Estimated by a model fitted to DFT

According to ML-estimated r²SCAN, Ta migration by the interstitial mechanism in HfZrO4 in Pc (ordered ferroelectric, charge +2) has a migration barrier of 2.41 eV.

At the ML-predicted HSE level, the Zr–Zr complex (Zr(Ga)–Zr(Ga)) in β-Ga2O3 shows a binding energy (positive if they attract) (between neutral defects) of -0.31 eV.

According to ML-HSE, As migration by the interstitial mechanism in Cu2O in Pn-3m (cuprite, charge +1) has a migration barrier of 0.78 eV.

According to estimated r²SCAN, interstitial Sn diffusion in N2OSi2 in No. 36 (orthorhombic, doubly positive) has a migration barrier of 0.94 eV.